Estimates, from a fitted model

Each compound, then its ML-estimated volume per atom [Å³]
Cu1 Ir2 O4, 11.13
Ti7Mn5.85Yb0.15, 14.59
Cu3Ni4BiO12 (space group Im-3), 9.53
CdSb2Si, 29.2
Mn1 Sr2 Te3, 33.3
Ag1 F5 Li1 Y1, 12.92
Ho1 Li1 Te3 Zn1, 27.9
Mo3 Nd2 O12, 15.25
B13 Cu4 Fe1 H10 Ho2 O29 (space group C2/c), 9.39
K3Rb3Ca2F10, 19.51
C10 Cu1 N5, 15.09
As1 Br1 F6 H6 N2 Te4, 15.90
Mg3 O14 Pb3 Ta2 Te1, 12.92
Nd1 W4, 18.55
Mg1 Ni1 O6 Si2, 10.01
B5 Bi2 F21, 13.39
Sc3 Tm1 (space group Pm-3m), 26.0
NaGa5H5, 14.89
ZnPH5C2O4, 10.37
Ca1 K4 Nd4 O23 Ti7, 12.66
Ga1 La2 O6 V1, 12.06
Na3K3Fe2F12, 14.71
O15 P4 Sb2, 12.81
Br6 Pt1 Rb2, 31.6